Estimated by a model fitted to DFT

Nb3Se4 (10-10)/GeS (001) by estimated r2SCAN+rVV10 (remark: this method failed a lab check: work of separation) -> work of separation 1 J/m²
MgAg (111)/BeTe (111)B by estimated r2SCAN+rVV10 (remark: this method failed a lab check: work of separation) -> work of separation 1.2 J/m²